- Mn3VO6 in P-3m1: ML-HSE06 estimated band-gap energy 1.82 eV
- Sm₃Ga₅ZrO₁₄ in P3, trigonal: ML-r2SCAN static dielectric constant ε0 27.9
- rhenium tetraphosphide in Pbca, orthorhombic: ML-r2SCAN ε_inf 16.6
- non-crystalline Hf₀.₇₂Sc₀.₂₈OxNy (N/(N+O) = 0.25): ML-r2SCAN with HSE06's shift (remark: a learned potential made the glass; this method failed a lab check) estimated Tauc band gap 3.75 eV